Output of a DFT surrogate.

Ca8PdGe2 in C2/m was studied in ML-r²SCAN, where its estimated bandgap equals 0.00 eV.

the AlGaAs2/Nd0.8Ti0.2O1.6 interface was studied in ML-r2SCAN with hybrid band edges (remark: a learned potential made the glass; this method failed a lab check; 4f levels left out), where its conduction-edge offset (Nd0.8Ti0.2O1.6 minus AlGaAs2) equals 1.24 eV.

Fm-3m Pb(100) on a P4/mmm TaRu(101) substrate, coincidence cell 3 was studied in ML-r2SCAN+rVV10 (remark: this method failed a lab check), where its work of separation W_sep equals 2.18 J/m2.

Sc2Zn3Ge4 in Cmce was studied in ML-r²SCAN, where its plasma frequency equals 3.72 eV.

The (10-10) surface of GaTiSbO6 in P321 was studied in ML-r²SCAN, where its E_vac − E_VBM equals 7.97 eV.

Within ML-r2SCAN with HSE06's shift, a-Si0.94Ta0.06O0.59N0.96 (remark: a learned potential made the glass; this method failed a lab check) is found to have an estimated Tauc-plot optical bandgap of 3.93 eV.

Within ML-r2SCAN+rVV10, a-La68H32 (2.260 g/cc) (remark: a learned potential made the glass) is found to have a tensile modulus of 44.2 GPa.

The (010) facet of In3PtAg2Al3 in Pnma was studied in ML-r²SCAN, where its vacuum work function equals 4.30 eV.

Within ML-r²SCAN, Sc8TiNb2Si6 in R-3m is found to have a shear modulus of 61 GPa.

Within ML-GGA-PBEsol, Fe6Ag2B in P-62m is found to have a resistivity ρ at 300 K of 15.3 μΩ cm.

Zr3B7 in C2/m was studied in ML-r²SCAN, where its estimated bandgap equals 0.00 eV.

Ti with Pb in solid solution (550 K) was studied in ML-r²SCAN, where its intergranular segregation free energy equals -0.35 eV.